Surrogate-model predictions

We ran ML-predicted r2SCAN+rVV10 on Hf₅Te₄(100) [I4/m] grown on LaAlO₃(11-20) [R-3c] (remark: this method failed a lab check: work of separation) and found that its work of separation is 0.75 J/m².
When SrNb₄O₆(001) [P4/mmm] grown on Ga₂O₃(100) [C2/m] is calculated with ML-predicted r2SCAN+rVV10 (remark: this method failed a lab check: work of separation), the work of separation is 1.55 J/m².
We ran ML-predicted r2SCAN+rVV10 on HgCdO₂(11-1) [C2/m] grown on MgH₂(100) [P4₂/mnm] and found that its work of separation is 0.95 J/m².
We ran ML-predicted r2SCAN+rVV10 on baddeleyite-type ZrO₂(111) with a Ce(111) overlayer (remark: this method failed a lab check: a work of adhesion's change between two substrates) and found that its work of separation is 1.78 J/m².
When La(100) [Fm-3m] grown on NdPt₂(110) [Fd-3m] is calculated with ML-predicted r2SCAN+rVV10, the work of separation is 3.19 J/m².
When LuMg(110) [Pm-3m] grown on RaF₂(111) [Fm-3m] is calculated with ML-predicted r2SCAN+rVV10 (remark: this method failed a lab check: work of separation), the work of separation is 0.94 J/m².
We ran ML-predicted r2SCAN+rVV10 on PtSe₂(0001) [P-3m1] grown on Tc(0001) [P6₃/mmc] and found that its work of separation is 1.91 J/m².
We ran ML-predicted r2SCAN+rVV10 on Pd(100) [Fm-3m] grown on TiAl(110) [P4/mmm] and found that its work of separation is 5.56 J/m².
When Pd₇Se₄(100) [P2₁2₁2] grown on NiSi₃P₄(100) [I-42m] is calculated with ML-predicted r2SCAN+rVV10 (remark: this method failed a lab check: work of separation), the work of separation is 2.25 J/m².
We ran ML-predicted r2SCAN+rVV10 on Ti₃InN(100) [Pm-3m] grown on NbAs(103) [I4₁md] and found that its work of separation is 2.9 J/m².
We ran ML-predicted r2SCAN+rVV10 on Ru₅Si₃(110) [Pbam] grown on Al(110) [Fm-3m] and found that its work of separation is 4.35 J/m².
We ran ML-predicted r2SCAN+rVV10 on Zr₃Si(100) [P4₂/n] grown on SrTiO₃(100) [Pm-3m] (remark: this method failed a lab check: work of separation) and found that its work of separation is 2.85 J/m².
When Ti₂N(111) [P4₂/mnm] grown on Pt₂Ge(10-10) [P-62m] is calculated with ML-predicted r2SCAN+rVV10, the work of separation is 4.36 J/m².
We ran ML-predicted r2SCAN+rVV10 on Zn(10-10) [P6₃/mmc] grown on ZnS(110) [F-43m] (remark: this method failed a lab check: work of separation) and found that its work of separation is 0.48 J/m².
When Y₄C₅(010) [Pbam] grown on Ho(0001) [P6₃/mmc] is calculated with ML-predicted r2SCAN+rVV10, the work of separation is 2.89 J/m².
When Cmcm BaPd(010) on Fd-3m PrMg2(110) is calculated with ML-predicted r2SCAN+rVV10, the work of separation is 1.09 J/m².
When Cmcm YGe(111) on Fm-3m Cu(100) is calculated with ML-predicted r2SCAN+rVV10, the work of separation is 2.39 J/m².
When NiF₂(100) [P4₂/mnm] grown on InSb(100) [F-43m] is calculated with ML-predicted r2SCAN+rVV10, the work of separation is 0.5 J/m².
We ran ML-predicted r2SCAN+rVV10 on P-6m2 MoC(10-11) on Fm-3m BaF2(111) (remark: this method failed a lab check: work of separation) and found that its work of separation is 1.05 J/m².
We ran ML-predicted r2SCAN+rVV10 on In(101) [I4/mmm] grown on Ni₃N(11-21) [P6₃22] and found that its work of separation is 2.64 J/m².
We ran ML-predicted r2SCAN+rVV10 on InSe(0001) [R3m] grown on SrMoO₄(101) [I4₁/a] and found that its work of separation is 0.28 J/m².
We ran ML-predicted r2SCAN+rVV10 on CrSb(0001) [P6₃/mmc] grown on CaCd₂Sb₂(0001) [P-3m1] (remark: this method failed a lab check: work of separation) and found that its work of separation is 1.25 J/m².
We ran ML-predicted r2SCAN+rVV10 on P63/mmc Co(0001) on I4/mmm In(110) and found that its work of separation is 2.24 J/m².
We ran ML-predicted r2SCAN+rVV10 on PdGa(110) [P2₁3] grown on Al₂TiO₅(010) [Cmcm] (remark: this method failed a lab check: work of separation) and found that its work of separation is 0.87 J/m².
We ran ML-predicted r2SCAN+rVV10 on TiSi₂(010) [Cmcm] grown on Mo₅Si₃(110) [I4/mcm] and found that its work of separation is 4.01 J/m².
When As(0001) [R-3m] grown on Bi₃Se₄(0001) [R-3m] is calculated with ML-predicted r2SCAN+rVV10, the work of separation is 0.24 J/m².
We ran ML-predicted r2SCAN+rVV10 on P63/mcm Y5Ge3(0001) on R-3m Sb2Te2Se(0001) (remark: this method failed a lab check: work of separation) and found that its work of separation is 2.15 J/m².
When ZnO₂H₂(001) [P2₁2₁2₁] grown on ZnSiO₃(100) [C2/c] is calculated with ML-predicted r2SCAN+rVV10, the work of separation is 1.49 J/m².
When Ni₂B(101) with a Ga(010) overlayer is calculated with ML-predicted r2SCAN+rVV10 (remark: this method has passed no lab check, and failed one on pairs that react), the work of separation is 3.34 J/m².
We ran ML-predicted r2SCAN+rVV10 on I4/mcm Zr2Ni(101) on Fm-3m Cu(100) and found that its work of separation is 3.46 J/m².
When Pd₄Se(110) [P-42₁c] grown on LiPd(10-10) [P-6m2] is calculated with ML-predicted r2SCAN+rVV10, the work of separation is 2.88 J/m².
When NiTe₂(0001) [P-3m1] grown on ScPt₃(100) [Pm-3m] is calculated with ML-predicted r2SCAN+rVV10, the work of separation is 2.11 J/m².